compound; method; remark; interlayer separation energy [J m⁻²]
2L Bi; ML-r2SCAN+rVV10; this method failed a lab check; 0.374
bilayer of SnO₂; ML-r2SCAN+rVV10; this method failed a lab check; 0.380
bilayer Zr2AsTe2; ML-r2SCAN+rVV10; this method failed a lab check; 0.359
bilayer of Th₅P₂Se₄; ML-r2SCAN+rVV10; this method failed a lab check; 0.340